{"formula": "Rh (111) on a rock salt-type TiN (110) substrate", "xc": "ML-r2SCAN+rVV10", "remark": "this method failed a lab check", "interfacial cleavage energy [J m⁻²]": 4.02}
{"formula": "Pt3Sn(111) on BaO-ended BaZrO3(001) (cubic perovskite structure)", "xc": "ML-r2SCAN+rVV10", "remark": "this method failed a lab check", "interfacial cleavage energy [J m⁻²]": 0.97}
{"formula": "Co (0001) on a δ-MoN-type MoN (0001) substrate", "xc": "ML-r2SCAN+rVV10", "remark": "this method failed a lab check", "interfacial cleavage energy [J m⁻²]": 3.54}
{"formula": "Sr(111) on N-ended Ta2N(11−21) (ε-Fe2N structure)", "xc": "ML-r2SCAN+rVV10", "remark": "this method failed a lab check", "interfacial cleavage energy [J m⁻²]": 1.67}
{"formula": "Ni(001) on Ti-ended Ti2AlC(0001) (211 MAX structure)", "xc": "ML-r2SCAN+rVV10", "remark": "this method failed a lab check", "interfacial cleavage energy [J m⁻²]": 5.63}
{"formula": "Pt3Sn (111) on an Al-terminated 211 MAX-type Ti2AlC (0001) substrate", "xc": "ML-r2SCAN+rVV10", "remark": "this method failed a lab check", "interfacial cleavage energy [J m⁻²]": 3.63}
{"formula": "Ga (010) on an antifluorite-type Na2O (111) substrate", "xc": "ML-r2SCAN+rVV10", "remark": "this method failed a lab check", "interfacial cleavage energy [J m⁻²]": 0.46}
{"formula": "Bi (0001) on a Hf-terminated orthorhombic perovskite-type SrHfO3 (101) substrate", "xc": "ML-r2SCAN+rVV10", "remark": "this method failed a lab check", "interfacial cleavage energy [J m⁻²]": 0.45}
{"formula": "Pt3Sn (111) on a tungsten carbide-type MoC (10−10) substrate", "xc": "ML-r2SCAN+rVV10", "remark": "this method failed a lab check", "interfacial cleavage energy [J m⁻²]": 3.46}
{"formula": "Ir(001) on InTaO4(010) (wolframite structure)", "xc": "ML-r2SCAN+rVV10", "remark": "this method failed a lab check", "interfacial cleavage energy [J m⁻²]": 1.79}
{"formula": "Sc(0001) on AlPO4(10−12) (berlinite structure)", "xc": "ML-r2SCAN+rVV10", "remark": "this method failed a lab check", "interfacial cleavage energy [J m⁻²]": 1.97}
{"formula": "Li(110) on LaAlO3(10−10) (rhombohedral perovskite structure)", "xc": "ML-r2SCAN+rVV10", "remark": "this method failed a lab check", "interfacial cleavage energy [J m⁻²]": 1.20}
{"formula": "Ni(001) on Zr-ended Zr2SnC(0001) (211 MAX structure)", "xc": "ML-r2SCAN+rVV10", "remark": "this method failed a lab check", "interfacial cleavage energy [J m⁻²]": 4.97}
{"formula": "TiAl (101) on a B-terminated CuAl2-type W2B (001) substrate", "xc": "ML-r2SCAN+rVV10", "remark": "this method failed a lab check", "interfacial cleavage energy [J m⁻²]": 4.41}
{"formula": "Pb (001) on a Hf-terminated orthorhombic perovskite-type SrHfO3 (101) substrate", "xc": "ML-r2SCAN+rVV10", "remark": "this method failed a lab check", "interfacial cleavage energy [J m⁻²]": 0.58}
{"formula": "Cd (0001) on a scheelite-type CaWO4 (112) substrate", "xc": "ML-r2SCAN+rVV10", "remark": "this method failed a lab check", "interfacial cleavage energy [J m⁻²]": 0.39}
{"formula": "Ru (0001) on a TiAl-terminated antiperovskite-type Ti3AlC (111) substrate", "xc": "ML-r2SCAN+rVV10", "remark": "this method failed a lab check", "interfacial cleavage energy [J m⁻²]": 5.75}
{"formula": "Au(001) on Sn-ended Ti2SnC(0001) (211 MAX structure)", "xc": "ML-r2SCAN+rVV10", "remark": "this method failed a lab check", "interfacial cleavage energy [J m⁻²]": 2.19}
{"formula": "Pt3Sn (111) on a Co2Si-type Ni2Si (101) substrate", "xc": "ML-r2SCAN+rVV10", "remark": "this method failed a lab check", "interfacial cleavage energy [J m⁻²]": 3.38}
{"formula": "Ti (0001) on a CuAl2-type Ta2Si (112) substrate", "xc": "ML-r2SCAN+rVV10", "remark": "this method failed a lab check", "interfacial cleavage energy [J m⁻²]": 4.48}
{"formula": "AgMg (110) on a Ga2O3 (100) (β-gallia type) substrate", "xc": "ML-r2SCAN+rVV10", "remark": "this method failed a lab check", "interfacial cleavage energy [J m⁻²]": 1.01}
{"formula": "RuAl(110) on MoSi-ended Mo5Si3(110) (W5Si3 structure)", "xc": "ML-r2SCAN+rVV10", "remark": "this method failed a lab check", "interfacial cleavage energy [J m⁻²]": 4.45}
{"formula": "Pd(111) on PdSi(111) (MnP structure)", "xc": "ML-r2SCAN+rVV10", "remark": "this method failed a lab check", "interfacial cleavage energy [J m⁻²]": 3.79}
{"formula": "Fe (110) on a MnP-type NiSi (011) substrate", "xc": "ML-r2SCAN+rVV10", "remark": "this method failed a lab check", "interfacial cleavage energy [J m⁻²]": 3.77}
{"formula": "Cd (0001) on a MoSi-terminated A15-type Mo3Si (001) substrate", "xc": "ML-r2SCAN+rVV10", "remark": "this method failed a lab check", "interfacial cleavage energy [J m⁻²]": 2.11}
{"formula": "Cu (111) on a Ti-terminated 211 MAX-type Ti2AlC (0001) substrate", "xc": "ML-r2SCAN+rVV10", "remark": "this method failed a lab check", "interfacial cleavage energy [J m⁻²]": 4.30}
{"formula": "RuAl(110) on Ta-ended TaN(10−11) (tungsten carbide structure)", "xc": "ML-r2SCAN+rVV10", "remark": "this method failed a lab check", "interfacial cleavage energy [J m⁻²]": 4.44}
{"formula": "V(110) on ThO2(111) (fluorite structure)", "xc": "ML-r2SCAN+rVV10", "remark": "this method failed a lab check", "interfacial cleavage energy [J m⁻²]": 1.87}
{"formula": "In (101) on a MoN-terminated δ-MoN-type MoN (11−20) substrate", "xc": "ML-r2SCAN+rVV10", "remark": "this method failed a lab check", "interfacial cleavage energy [J m⁻²]": 2.08}
{"formula": "Al (001) on a rutile-type SnO2 (110) substrate", "xc": "ML-r2SCAN+rVV10", "remark": "this method failed a lab check", "interfacial cleavage energy [J m⁻²]": 1.99}
{"formula": "Li (110) on a B-terminated CuAl2-type Mo2B (001) substrate", "xc": "ML-r2SCAN+rVV10", "remark": "this method failed a lab check", "interfacial cleavage energy [J m⁻²]": 2.40}
{"formula": "TiN (001) on a rhombohedral perovskite-type LaAlO3 (10−10) substrate", "xc": "ML-r2SCAN+rVV10", "remark": "this method failed a lab check", "interfacial cleavage energy [J m⁻²]": 0.96}